compound	space group	functional	elastic constant (C66) [GPa]
Ca1 Mg1 Zr2	P4mm	ML-DFT-r2SCAN	17.4
Ba3 Mg2	Cmmm	ML-DFT-r2SCAN	10.0
Au1 Ba1 Ge1 Sb2	Imm2	ML-DFT-r2SCAN	17.8
Zn3CuIn8O16	P-4m2	ML-r2SCAN+U and HSE06	47.9
Co4 Ga6 Zn1	I-42m	ML-DFT-r2SCAN	61.7
Fe2 P3	Cmcm	ML-DFT-r2SCAN	142.6
As3 Sc4 Te1	Cmmm	ML-r2SCAN+rVV10	46.1
I4 S1 Tl6	P4/mnc	ML-r2SCAN+rVV10	9.9
NdGaO3	Pnma	ML-DFT-r2SCAN	109.3
Ni3 Pt1 Sr1	I4mm	ML-DFT-r2SCAN	48.0
Ba2 Ge3 Rh3	Pmmm	ML-DFT-r2SCAN	46.6
Na2Mg2In3Ge2P14Au6	P2/m	ML-DFT-r2SCAN	33.2